Surrogate-model predictions

{"compound": "4H-SiC", "system": "Ni atom at an interstitial site beside Y on the Si site", "method": "ML-HSE06", "binding energy for all-neutral constituents [eV]": 1.45}
{"compound": "wurtzite AlN", "system": "Ca_Al-Se_N complex", "method": "ML-predicted HSE06", "E_B (neutral) [eV]": 4.89}
{"compound": "α-quartz SiO2", "system": "vacant Si site paired with a K_i interstitial", "method": "ML-HSE06", "binding energy associated with v_Si(-3) + K_i(+1) → v_Si–K_i(-2) [eV]": 5.12}
{"compound": "alpha-Al2O3", "space_group": "R-3c", "system": "complex of substitutional Be on the Al sublattice and a V_Al vacancy", "method": "surrogate HSE06", "remark": "shallow levels aren't counted", "0/-1 thermodynamic level (from VBM) [eV]": 1.48}
{"compound": "HfO2", "space_group": "Pca21", "system": "La on Hf's site next to interstitial vanadium (V, which isn't a vacancy)", "method": "ML-estimated DFT-HSE06", "binding energy (positive if they attract) (La_Hf(-1) + vanadium_i(+2) → La_Hf–vanadium_i(+1)) [eV]": 0.65}
{"compound": "silicon", "system": "P on the Si sublattice next to Pd substituting for Si", "method": "surrogate HSE06", "binding energy (positive if they attract) (P_Si(+1) + Pd_Si(-1) + e⁻ → P_Si–Pd_Si(-1)) [eV]": 0.98}
{"compound": "β-Ga2O3", "system": "Y-on-Ga substitution in the first coordination shell of Co at an interstitial site", "method": "surrogate HSE06", "equilibrium binding energy at mid-gap [eV]": -0.01}